Values estimated by a neural network for possibly hypothetical materials

BaMgCuF7 (space group P21/c) by ML-r²SCAN+U → hole effective mass mh* 24 mₑ
Rb2KLaCl6 (space group P21/c) by ML-r²SCAN+rVV10 → hole effective mass mh* 18 mₑ
KLiNb2Cl4O4 (space group P-1) by ML-r²SCAN → hole effective mass mh* 5 mₑ
Pb12H11I2NO4 (space group P-1) by ML-r²SCAN+rVV10 → hole effective mass mh* 1.8 mₑ
Ba2Si2O5(OH)2·H2O (space group Fdd2) by ML-r²SCAN → hole effective mass mh* 8 mₑ
Mg2BAs2Cl (space group Pbca) by ML-r²SCAN → hole effective mass mh* 0.9 mₑ
NaBaNb2O5N (space group Cm) by ML-r²SCAN → hole effective mass mh* 1.5 mₑ
C12H12ErTlO12 (space group C2221) by ML-r²SCAN+rVV10 → hole effective mass mh* 4 mₑ
AgIn5Te4S4 (space group P-42m) by ML-r²SCAN+rVV10 → hole effective mass mh* 0.9 mₑ
Cs3RhF7 (space group P4/mbm) by ML-r²SCAN → hole effective mass mh* 15 mₑ
Ba(FH)Cl·2H2O (space group P4/nmm) by ML-r²SCAN+rVV10 → hole effective mass mh* 4 mₑ
ordered Sc0.5In0.5N (space group I41/amd) by ML-r²SCAN → hole effective mass mh* 0.6 mₑ
LiAgSc2O4 (space group P2/m) by ML-r²SCAN+rVV10, without spin-orbit coupling, averaged at 300 K, over all directions → ⟨mh*⟩ 1.6 mₑ
PdSn5O12 (space group P2/m) by ML-r²SCAN → hole effective mass mh* 2.4 mₑ
EuInF6 (space group Fm-3m) by ML-r²SCAN+U → hole effective mass mh* 7 mₑ
RaMg(CO3)2 (space group R-3m) by ML-r²SCAN → hole effective mass mh* 2.2 mₑ